# Surrogate-model predictions for possibly hypothetical materials (not simulated directly)

amorphous Sb14Si13Se63S10 by ML-r2SCAN+D3 (remark: a learned potential made the glass) => predicted gap without tail states 1.62 eV
BaSr3Ca12 [Cmmm] by ML-r²SCAN => modulus of elasticity in shear 7.3 GPa
C49-structured TiSi₂ (010) covered by Mg (0001) by ML-r2SCAN+rVV10 (remark: this method failed a lab check) => ideal work of separation 1.78 J/m²
K₂BaCr₂O₈ [#166] by ML-r²SCAN => E_f -2.37 eV/atom
Ba₂Pd₃O₈ [#12] by ML-r2SCAN+U and HSE06 => total (electronic + ionic) dielectric constant 11.0
vanadium(101̄0) slab [#194] by ML-r²SCAN => work function 4.16 eV
Ra₂SrTi₂RuO₉ [#9] by ML-HSE => predicted band gap 1.48 eV
InSe (0001) [P6₃/mmc] on cubic Rh (100) by ML-r2SCAN+rVV10 (remark: this method failed a lab check) => ideal work of separation 1.57 J/m²